These calculated values have been blurred a little, so none is exact

formula & system & functional & binding energy, neutral complex from neutral partners [eV] \\
\hline
diamond & nearest-neighbor pair of a vacant carbon site and a P_C substitution & approximate HSE06 & 8.5 \\